Estimated by a model fitted to DFT

{"compound": "gallium arsenide", "system": "defect pair of a Li dopant on a Ga site and an O dopant on an As site", "method": "estimated HSE06", "Eb (isolated defects minus complex) for neutral defects [eV]": 2.47}
{"compound": "cuprite (cuprous oxide)", "system": "defect pair of an In dopant on a Cu site and a Sn dopant on a Cu site", "method": "ML-HSE06", "remark": "shallow levels aren't counted", "(+/0) level relative to the valence band maximum [eV]": 1.48}
{"compound": "zinc-blende GaP", "space_group": "F-43m", "system": "Cd on Ga's site next to Zr on Ga's site", "method": "estimated HSE06", "Eb (isolated defects minus complex) for EF = Ev + Eg/2 [eV]": 0.44}
{"compound": "silicon", "system": "defect pair of a Fe interstitial defect and a Ni interstitial defect", "method": "estimated HSE06", "Eb (isolated defects minus complex) for neutral defects [eV]": 0.18}
{"compound": "wurtzite AlN", "space_group": "P63mc", "system": "interstitial Al next to interstitial Na", "method": "ML-predicted HSE06", "Eb (isolated defects minus complex) for neutral defects [eV]": 1.97}
{"compound": "magnesium oxide", "system": "defect pair of an As dopant on a Mg site and a Na dopant on a Mg site", "method": "ML-predicted HSE06", "remark": "shallow levels aren't counted", "(2+/+) level relative to the valence band maximum [eV]": 2.5}
{"compound": "zinc-blende ZnS", "space_group": "F-43m, cubic", "system": "defect pair of a F interstitial defect and a N interstitial defect", "method": "ML-predicted HSE06", "remark": "shallow levels aren't counted", "(-/2-) level relative to the valence band maximum [eV]": 2.01}
{"compound": "tin dioxide", "space_group": "P4_2/mnm, tetragonal", "system": "Bi diffusing interstitially, rutile, 3+ charge state", "method": "ML-predicted HSE06", "migration barrier [eV]": 1.53}